Surrogate-model predictions

formula, theory, remark, result
cubic CuI(100) covered by BaHCl(001), ML-predicted r2SCAN+rVV10, -, ideal work of separation (W_sep) 0.3 J m⁻²
Zr₃O(112̄3) covered by Sn(100), ML-predicted r2SCAN+rVV10, -, ideal work of separation (W_sep) 2.8 J m⁻²
MoB₂(101̄1) covered by ThSe(100), ML-predicted r2SCAN+rVV10, -, ideal work of separation (W_sep) 3.1 J m⁻²
P63/mmc Tc(0001) on I41/a CaZnF4(001), ML-predicted r2SCAN+rVV10, this method failed a lab check: work of separation, ideal work of separation (W_sep) 0.9 J m⁻²
NiSi₂(110) covered by CaTi₂O₄(001), ML-predicted r2SCAN+rVV10, -, ideal work of separation (W_sep) 1.7 J m⁻²
AgBr(110) covered by RbMnF₃(100), ML-predicted r2SCAN+rVV10, -, ideal work of separation (W_sep) 0.5 J m⁻²
HfGeO₄(112) covered by hexagonal CdS(101̄0), ML-predicted r2SCAN+rVV10, -, ideal work of separation (W_sep) 0.6 J m⁻²
Ca(111)/Pb-terminated PbTiO₃(100), ML-predicted r2SCAN+rVV10, this method failed a lab check: a work of adhesion's change between two substrates, separation work 1 J m⁻²
ThN(100) covered by TiTc(111), ML-predicted r2SCAN+rVV10, -, ideal work of separation (W_sep) 3.4 J m⁻²
Ni(001) on TiSi-ended Ti5Si3(10−11) (Mn5Si3 structure), ML-predicted r2SCAN+rVV10, "this method has passed no lab check, and failed one on pairs that react", separation work 4.4 J m⁻²
LiTa₃O₈(010) covered by ZrB₁₂(111), ML-predicted r2SCAN+rVV10, this method failed a lab check: work of separation, ideal work of separation (W_sep) 2 J m⁻²
Co₂MnSn(100) covered by LiZn(100), ML-predicted r2SCAN+rVV10, -, ideal work of separation (W_sep) 3.6 J m⁻²